Estimated by a model fitted to DFT

crystal, method, remark, interfacial work of separation [J m⁻²]
NbPd₃(101)/Bi₂Te₂Se(0001) interface, surrogate r2SCAN+rVV10, this method failed a lab check: work of separation, 1.9
ErSb(100)/KH(100) interface, surrogate r2SCAN+rVV10, this method failed a lab check: work of separation, 0.48